Values estimated by a neural network (not first-principles results):

Compound	Method	Remark	n-type Schottky barrier [eV]
antimonene monolayer supported on TiSe2	ML-r2SCAN+rVV10 with HSE06 band edges	this method failed a lab check	1.59
MoSe2 monolayer supported on In(001)	ML-r2SCAN+rVV10 with HSE06 band edges	this method failed a lab check	0.53
phosphorene monolayer supported on Pd(111)	ML-r2SCAN+rVV10 with HSE06 band edges	this method failed a lab check	0.50
TiS3 monolayer supported on Ru(0001)	ML-r2SCAN+rVV10 with HSE06 band edges	this method failed a lab check	0.09
α-In2Se3 monolayer (octahedral In down) supported on Zn(10-10)	ML-r2SCAN+rVV10 with HSE06 band edges	this method failed a lab check	-0.49
monolayer arsenene on NiSi2(111)	ML-r2SCAN+rVV10 with HSE06 band edges	this method failed a lab check	0.75
ZrNCl monolayer supported on Rh(110)	ML-r2SCAN+rVV10 with HSE06 band edges	this method failed a lab check	0.06
MoSe2 monolayer supported on Ag(111)	ML-r2SCAN+rVV10 with HSE06 band edges	this method failed a lab check	0.46